A fitted model's guesses for possibly hypothetical materials (not first-principles results).

Calculations on HoCoB4 in Pbam with ML-r²SCAN yield a C66 of 233.0 GPa.
With ML-r²SCAN, we obtain for the Zn-Sc-Ni-Sn compound ZnScNi2Sn2 in R3m, no. 160 an atomic volume of 17.9 Å3/atom.